TiRuAs in #62, (112) facet by ML-DFT-r2SCAN → work function 4.35 eV
Cu3Ga in Pmmn, (021) surface by ML-DFT-r2SCAN → work function 4.67 eV
Sc6InAl in P4/mmm, (221) surface by ML-DFT-r2SCAN → work function 3.49 eV
MnPdCu2 in #59, (201) facet by ML-DFT-r2SCAN → work function 4.52 eV